Machine-learning estimates, not calculations

{"compound": "elemental silicon", "system": "substitutional oxygen neighboring lithium at an interstitial site", "method": "ML-predicted HSE06", "E_bind for O_Si[-1] + Li_i[+1] + e⁻ ⇌ (O_Si–Li_i)[-1] (isolated defects minus complex) [eV]": 1.47}
{"compound": "m-hafnium(IV) oxide", "system": "substitutional arsenic impurity at the oxygen site neighboring a substitutional lithium impurity at the hafnium site", "method": "surrogate HSE06", "E_bind for neutral defects (isolated defects minus complex) [eV]": 6.41}
{"compound": "germanium", "system": "substitutional tellurium neighboring carbon at an interstitial site", "method": "ML-estimated HSE06", "E_bind for Fermi energy at mid-gap (isolated defects minus complex) [eV]": 0.64}
{"compound": "3C-carborundum", "space_group": "F-43m", "system": "substitutional gold impurity at the carbon site neighboring a substitutional zinc impurity at the carbon site", "method": "ML-predicted HSE06", "E_bind for neutral defects (isolated defects minus complex) [eV]": 1.57}